ML-r2SCAN meta-GGA predicts that Zr$_{2}$RuAl$_{3}$ (P6$_{3}$/mmc, No. 194) has a volume per atom of 17 Å^3/atom.

ML-r2SCAN+rVV10 gives MgMo$_{2}$O$_{4}$ (P4/mmm, No. 123) a volume per atom of 12 Å^3/atom.

ML-vdW-DF3-opt2 predicts that La2Ga (Pnma) has a volume per atom of 29 Å^3/atom.

ML-r2SCAN+rVV10 gives Sc5NbHC5 (P63/m) a volume per atom of 13 Å^3/atom.

ML-DFT (PBEsol) predicts that ScHf$_{24}$O$_{47}$ (P1, No. 1) has a volume per atom of 12 Å^3/atom.

ML-r2SCAN0 predicts that Pb$_{24}$Sr$_{7}$YbO$_{32}$ (R3m, No. 160) has a volume per atom of 20 Å^3/atom.

ML-r2SCAN+rVV10 predicts that FrAgS (Cmcm, No. 63) has a volume per atom of 35 Å^3/atom.

ML-r2SCAN meta-GGA predicts that CaAg$_{2}$Al$_{3}$ (P6/mmm, No. 191) has a volume per atom of 19 Å^3/atom.